Estimates, from a fitted model

For each compound: ML-estimated nanoindentation hardness [gigapascals]; ML-estimated T_m [K]; ML-estimated atomic volume [Å³]
Lu2Mn3Nb6: 5.6 1704 18.1
HfCeTa: 2.43 1717 24
HfBe12: 12.3 2007 9.0
Hf4VN5: 25.3 3001 11.1
B2ErMo: 15.5 2342 12.7
In2Se7: 1.04 806 27
Nb4Mn3Ta14C15: 13.5 2860 12.0
Ba2Te3: 1.50 1382 39
PdSi2: 8.1 1178 15.4
NaMn2B3S10 (space group I41/a): 2.69 868 19.8